Machine-learning estimates, not calculations

Within ML-predicted DFT-r2SCAN, W migration by the vacancy mechanism in GaN (P63mc) (wurtzite, on Ga's site, paired with a vacancy of Ga, charge -2) is found to have a migration barrier of 2.76 eV.

Sc at a substitutional site next to Bi at a substitutional site in diamond cubic Si was studied in ML-DFT-HSE06, where its E_bind (E_F at the VBM, isolated defects minus complex) equals 0.51 eV.

Within estimated DFT-HSE06, a H interstitial defect next to a substitutional Ti impurity at the Hf site in monoclinic HfO2 is found to have an E_bind (Ti_Hf (q = -1) + H_i (q = -1) ⇌ (Ti_Hf-H_i) (q = -2), isolated defects minus complex) of -0.1 eV.

C_i diffusion in zincblende ZnTe (q = 0) was studied in surrogate DFT-r2SCAN, where its migration barrier equals 0.63 eV.

Within estimated DFT-HSE06, a substitutional Te impurity at the S site next to a substitutional P impurity at the S site in zincblende ZnS is found to have an E_bind (P_S (q = +1) + Te_S (q = 0) ⇌ (P_S-Te_S) (q = +1), isolated defects minus complex) of 0.61 eV.

A substitutional Ni impurity at the B site next to a substitutional Ba impurity at the B site in BN (F-43m) was studied in surrogate DFT-HSE06, where its E_bind (Ba_B (q = -1) + Ni_B (q = -2) ⇌ (Ba_B-Ni_B) (q = -3), isolated defects minus complex) equals -0.4 eV.

Ga_i diffusion in θ-Al2O3 (q = -1) was studied in surrogate DFT-r2SCAN, where its migration barrier equals 0.41 eV.

Se on Si's site next to interstitial Fe in 4H-SiC (P63mc) was studied in ML-predicted DFT-HSE06, where its E_bind (Se_Si (q = +1) + Fe_i (q = +1) ⇌ (Se_Si-Fe_i) (q = +2), isolated defects minus complex) equals 0.18 eV.

Within ML-predicted DFT-HSE06, the Zr vacancy next to a substitutional Sr impurity at the Zr site in monoclinic ZrO2 is found to have an E_bind (Sr_Zr (q = -2) + V_Zr (q = -4) ⇌ (Sr_Zr-V_Zr) (q = -6), isolated defects minus complex) of -0.84 eV.

Within ML-predicted DFT-HSE06, a substitutional Mg impurity at the In site next to a substitutional Hf impurity at the Ga site in CuAu-I ordered GaInAs2 (chemically ordered alloy) is found to have an E_bind (neutral defects, isolated defects minus complex) of 0.9 eV.

A substitutional N impurity at the O site next to a substitutional Lu impurity at the In site in bixbyite In2O3 was studied in ML-estimated DFT-HSE06, where its E_bind (Lu_In (q = 0) + N_O (q = +3) ⇌ (Lu_In-N_O) (q = +3), isolated defects minus complex) equals 0.02 eV.

A Li interstitial defect next to a Li interstitial defect in zincblende GaAs was studied in ML-predicted DFT-HSE06, where its E_bind (Li_i (q = +1) + Li_i (q = +1) ⇌ (Li_i-Li_i) (q = +2), isolated defects minus complex) equals -0.3 eV.

W_i diffusion in garnet Al5Y3O12 (q = +4) was studied in estimated DFT-r2SCAN, where its migration barrier equals 1.59 eV.

A substitutional In impurity at the Sn site next to a substitutional Hf impurity at the Sn site in alpha-SnO was studied in ML-estimated DFT-HSE06, where its E_bind (E_F at midgap, isolated defects minus complex) equals 0.04 eV.

Within ML-DFT-r2SCAN, Fe migration by the interstitial mechanism in SnO2 (P42/mnm) (rutile, charge 0) is found to have a migration barrier of 0.38 eV.

A substitutional Li impurity at the Si site next to a substitutional C impurity at the N site in beta-Si3N4 was studied in estimated DFT-HSE06, where its E_bind (C_N (q = -1) + Li_Si (q = -3) ⇌ (C_N-Li_Si) (q = -4), isolated defects minus complex) equals -2.31 eV.

As on Zn's site next to Ta on Zn's site in InGaZnO4 (P2/m) (an ordered alloy) was studied in surrogate DFT-HSE06, where its E_bind (As_Zn (q = +3) + Ta_Zn (q = +3) ⇌ (As_Zn-Ta_Zn) (q = +6), isolated defects minus complex) equals -2 eV.

Within ML-DFT-HSE06, a substitutional W impurity at the Al site next to a substitutional S impurity at the N site in wurtzite AlN (remark: shallow levels aren't counted) is found to have a double acceptor level (-1/-2) above E_v of 5.41 eV.

Within ML-DFT-HSE06, Mo on Si's site next to S on O's site in HfSiO4 (I41/amd) is found to have an E_bind (neutral defects, isolated defects minus complex) of 0.68 eV.

Within ML-predicted DFT-r2SCAN, As migration by the vacancy mechanism in Mo (Im-3m) (bcc, on Mo's site, paired with a vacancy of Mo) is found to have a migration barrier of 1.54 eV.

Within ML-estimated DFT-HSE06, a H interstitial defect next to a Zr-on-Hf antisite in hafnium zirconium oxide (HfZrO4) (Pc) (chemically ordered alloy) is found to have an E_bind (Zr_Hf (q = 0) + H_i (q = +1) ⇌ (Zr_Hf-H_i) (q = +1), isolated defects minus complex) of -0.01 eV.

S on Se's site next to interstitial H in 2H-WSe2 (P63/mmc) was studied in ML-DFT-HSE06 (remark: shallow levels aren't counted), where its donor level (+1/0) above E_v equals 1.34 eV.

Within ML-estimated DFT-HSE06, a substitutional W impurity at the Si site next to a substitutional Te impurity at the O site in ZrSiO4 (I41/amd) (remark: shallow levels aren't counted) is found to have a transition level (+4/+2) below E_c of 5.49 eV.

Within ML-DFT-r2SCAN, I migration by the vacancy mechanism in SiO2 (P3221) (α-quartz, on O's site, paired with a vacancy of O, charge +3) is found to have a migration barrier of 3.76 eV.